Values estimated by a neural network for materials that may not exist (not simulated directly)

| crystal | space group | theory | cohesive energy [eV/atom] |
|---|---|---|---|
| CsCoMgO₃ | No. 11 | ML-r²SCAN+rVV10 | 4.5 |
| PtPoO₂ | No. 166 | ML-r2SCAN meta-GGA | 3.7 |
| CaCeGeO₅ | No. 15 | ML-r2SCAN meta-GGA | 6.0 |
| YGa(BO₃)₂ | No. 148 | ML-r2SCAN meta-GGA | 6.5 |
| CaLaPt | No. 59 | ML-r²SCAN+rVV10 | 5.0 |
| Cr₅Pb₃ | No. 63 | ML-r2SCAN meta-GGA | 3.0 |
| RbCaH₂Cl₈ | No. 2 | ML-r²SCAN+rVV10 | 2.8 |
| NiMg₄Pt | No. 12 | ML-r2SCAN meta-GGA | 3.2 |
| AlInPN | No. 9 | ML-r2SCAN meta-GGA | 4.2 |
| Na3LaGa3TaO12 | Amm2 | ML-r2SCAN meta-GGA | 5.1 |
| Ba3Ti3NbSb6As2 | P4/mmm | ML-r2SCAN meta-GGA | 4.0 |
| CaInTe₆ | No. 2 | ML-r²SCAN+rVV10 | 3.0 |
| Cr3Nb5Se20 | P1 | ML-r²SCAN+rVV10 | 4.3 |
| Zn₂Pb₃Si₃S₁₁ | No. 174 | ML-r²SCAN+rVV10 | 3.9 |
| AlZr₂Se₄(AsSe₄) | No. 2 | ML-r2SCAN meta-GGA | 4.2 |
| Ag₃NiMn₃S₈ | No. 166 | ML-r2SCAN meta-GGA | 3.7 |